# Estimates from a network trained on simulations for possibly hypothetical materials (not simulated directly)

ML-r²SCAN+U gives MgZn2Fe3SbO10 (space group No. 36) a G of 63 GPa.
ML-r²SCAN+U+rVV10 predicts that Sr2MgMoWO8 (space group No. 2) has a G of 77 GPa.
ML-DFT (r2SCAN) predicts that Sc7In14Ni8AgGe2 (space group No. 81) has a G of 46 GPa.
ML-r²SCAN+rVV10 gives HfTe5 (hafnium pentatelluride) (space group No. 8) a G of 15 GPa.
ML-DFT (r2SCAN) gives SrHPO4 (dibasic strontium phosphate) (space group No. 1) a G of 34 GPa.
ML-r²SCAN+U gives Ag3Cr7O12 (space group No. 193) a G of 50 GPa.
ML-DFT (r2SCAN) gives YbNiMgGa (space group No. 62) a G of 30 GPa.
ML-DFT (r2SCAN) predicts that Sr6ZnGa3 (space group P21/m) has a G of 15 GPa.